Surrogate-model predictions

Q: What does ML-HSE06 give for Ag replacing Ge paired with Hf replacing Ge (Ag_Ge–Hf_Ge) in alpha-quartz GeO2 in P3_121, no. 152 (remark: shallow levels aren't counted)?
A: The trap level Et − Ev (-/2-) is 3.18 eV.

Q: What does surrogate HSE06 give for As on C's site next to Cl on C's site in C in Fd-3m (remark: shallow levels aren't counted)?
A: The trap level Et − Ev (2+/+) is 1.9 eV.